Within ML-r²SCAN, Si8Ge4As8Pt3 (P1) is found to have a predicted dE_g/d ln V of -2.3 eV.
Within ML-r2SCAN+rVV10, AsInSe3 (Ama2) is found to have a predicted dE_g/d ln V of 1.6 eV.
Within ML-r²SCAN, YInTeS4 (Imma) is found to have a predicted dE_g/d ln V of 0.4 eV.
Cs2NiO12Ta4 (No. 9) was studied in ML-r2SCAN+U, where its predicted dE_g/d ln V equals -1.0 eV.